Estimates for ideal, clean interfaces

With ML-predicted r2SCAN+rVV10, we obtain for Pt3Sn (111) bonded to Sr-terminated strontium molybdate(IV) (001) (remark: this method has passed no lab check, and failed one on pairs that react) a work of separation of 1.55 J/m².

With ML-predicted r2SCAN+rVV10, we obtain for ZrRu (110) on top of titanium dioxide (101) [P4_2/mnm] (remark: this method failed a lab check: work of separation) a work of separation of 2.69 J/m².

Calculations on Co2Al9 (101) on top of niobium diselenide (0001) with ML-predicted r2SCAN+rVV10 yield a work of separation of 1.78 J/m².

With ML-predicted r2SCAN+rVV10, we obtain for Ti2AlC (0001) on top of lanthanum gallate (100) (remark: this method failed a lab check: work of separation) a work of separation of 3.4 J/m².